1. HfRh on a zinc oxide (10-10) substrate: ML-r²SCAN with HSE06 band edges (remark: this method failed a lab check) electron Schottky barrier -0.30 eV
2. amorphous 90.7HfO2-9.3Al2O3 (mol%): ML-r²SCAN+rVV10 (remark: a learned potential made the glass) ΔE_form -3.66 eV/atom
3. Ca3MgNi2Rh3 (I4mm): ML-r²SCAN K_0 80 GPa
4. TaTcRhW3 (P-31m), (10-10) facet: ML-r²SCAN work function Φ 4.40 eV